Surrogate-model predictions

orthorhombic YGe3(010)/hexagonal Ru(0001) was studied in ML-r²SCAN+rVV10, where its work of separation equals 4.12 J m⁻².
Within ML-r²SCAN+rVV10, cubic LaB6(111)/cubic YH2(111) is found to have a work of separation of 1.51 J m⁻².